According to an ML model of the study of a defect (r2SCAN, against HSE06's band edges), Mn on V's site in Mg3V2O8 (space group Cmce) (remark: further charges may be stable) has a mid-gap defect formation energy in the most favourable chemical-potential limit of 1.23 eV.